Surrogate-model predictions

Q: What does ML-predicted r2SCAN meta-GGA give for vacancy-assisted diffusion of substitutional Re on B sites in zinc-blende boron monoarsenide (F-43m, #216) (q=-1)?
A: The migration barrier is 3.61 eV.